{"formula": "ZnCdSe (Zn fraction 0.5)/In0.125Al0.875As0.5Sb0.5 heterojunction on a (110) InP substrate", "xc": "ML-HSE06+SOC", "remark": "this method failed a lab check", "conduction band offset E_c(In0.125Al0.875As0.5Sb0.5) − E_c(Zn0.5Cd0.5Se) [eV]": 0.78}
{"formula": "In0.375Al0.625N/In0.1875Al0.8125N on GaN(0001)", "xc": "ML-HSE06+SOC", "remark": "this method failed a lab check", "conduction band offset E_c(In0.1875Al0.8125N) − E_c(In0.375Al0.625N) [eV]": 0.74}
{"formula": "CdSe/In0.5625Ga0.4375As0.8125P0.1875 heterojunction on a (001) InP substrate", "xc": "ML-HSE06+SOC", "remark": "this method failed a lab check", "conduction band offset E_c(In0.5625Ga0.4375As0.8125P0.1875) − E_c(CdSe) [eV]": 0.10}
{"formula": "GaAs0.625P0.375/Zn0.5Mg0.5S0.5Se0.5 on GaAs(001)", "xc": "ML-HSE06+SOC", "remark": "this method failed a lab check", "conduction band offset E_c(Zn0.5Mg0.5S0.5Se0.5) − E_c(GaAs0.625P0.375) [eV]": 0.07}
{"formula": "MgTe/HgMgTe (Hg fraction 0.125) heterojunction on a (001) Zn0.5Cd0.5Te substrate", "xc": "ML-HSE06+SOC", "remark": "this method failed a lab check", "conduction band offset E_c(Hg0.125Mg0.875Te) − E_c(MgTe) [eV]": -0.44}
{"formula": "In0.75Al0.25As0.1875P0.8125/InGaAs (In fraction 0.1875) heterojunction on a (001) GaAs0.3125P0.6875 substrate", "xc": "ML-HSE06+SOC", "remark": "this method failed a lab check", "conduction band offset E_c(In0.1875Ga0.8125As) − E_c(In0.75Al0.25As0.1875P0.8125) [eV]": -0.09}
{"formula": "AlGaN (Al fraction 0.125)/In0.125Al0.4375Ga0.4375N heterojunction on a (10−10) GaN substrate", "xc": "ML-HSE06+SOC", "remark": "this method failed a lab check", "conduction band offset E_c(In0.125Al0.4375Ga0.4375N) − E_c(Al0.125Ga0.875N) [eV]": -0.03}
{"formula": "GaAs0.5625P0.4375/In0.375Al0.625As on AlAs0.125P0.875(001)", "xc": "ML-HSE06+SOC", "remark": "this method failed a lab check", "conduction band offset E_c(In0.375Al0.625As) − E_c(GaAs0.5625P0.4375) [eV]": -0.43}
{"formula": "Al0.1875Ga0.8125N/In0.125Ga0.875N on GaN(10−10)", "xc": "ML-HSE06+SOC", "remark": "this method failed a lab check", "conduction band offset E_c(In0.125Ga0.875N) − E_c(Al0.1875Ga0.8125N) [eV]": -0.50}
{"formula": "SiGe (Ge fraction 0.90625)/InAs heterojunction on a (001) GaAs substrate", "xc": "ML-HSE06+SOC", "remark": "this method failed a lab check", "conduction band offset E_c(InAs) − E_c(Si0.09375Ge0.90625) [eV]": -0.55}
{"formula": "InGaAs (In fraction 0.3125)/AlGaAs (Al fraction 0.375) heterojunction on a (001) In0.625Ga0.375P substrate", "xc": "ML-HSE06+SOC", "remark": "this method failed a lab check", "conduction band offset E_c(Al0.375Ga0.625As) − E_c(In0.3125Ga0.6875As) [eV]": 0.58}
{"formula": "MgSTe (Te fraction 0.0625)/InAlP (In fraction 0.0625) heterojunction on a (110) GaP substrate", "xc": "ML-HSE06+SOC", "remark": "this method failed a lab check", "conduction band offset E_c(In0.0625Al0.9375P) − E_c(MgS0.9375Te0.0625) [eV]": -0.28}
{"formula": "In0.8125Al0.125Ga0.0625As/Al0.4375Ga0.5625As0.0625Sb0.9375 heterojunction on a (001) InP substrate", "xc": "ML-HSE06+SOC", "remark": "this method failed a lab check", "conduction band offset E_c(Al0.4375Ga0.5625As0.0625Sb0.9375) − E_c(In0.8125Al0.125Ga0.0625As) [eV]": 0.93}
{"formula": "Ge/AlAs0.375P0.625 on GaAs(110)", "xc": "ML-HSE06+SOC", "remark": "this method failed a lab check", "conduction band offset E_c(AlAs0.375P0.625) − E_c(Ge) [eV]": -0.18}
{"formula": "AlAs0.1875P0.8125/Al0.9375Ga0.0625As0.0625P0.9375 on GaP(001)", "xc": "ML-HSE06+SOC", "remark": "this method failed a lab check", "conduction band offset E_c(Al0.9375Ga0.0625As0.0625P0.9375) − E_c(AlAs0.1875P0.8125) [eV]": 0.03}
{"formula": "In0.1875Al0.625Ga0.1875N/In0.125Al0.4375Ga0.4375N on GaN(0001)", "xc": "ML-HSE06+SOC", "remark": "this method failed a lab check", "conduction band offset E_c(In0.125Al0.4375Ga0.4375N) − E_c(In0.1875Al0.625Ga0.1875N) [eV]": -0.05}